| Crystal | Theory | Remark | Formation energy [eV/atom] |
|---|---|---|---|
| amorphous silicon yttrium oxynitride (Si0.76Y0.24O0.646N0.823) | ML-r2SCAN+rVV10 | a learned potential made the glass | -2.07 |
| amorphous Si82P11Hf7 oxide | ML-r2SCAN+rVV10 | a learned potential made the glass | -2.93 |
| a-Te0.54As0.17In0.17Ge0.12 | ML-r2SCAN+rVV10 | a learned potential made the glass | -0.08 |
| a-Hf0.91Zn0.09Ox | ML-r2SCAN+rVV10 | a learned potential made the glass | -3.60 |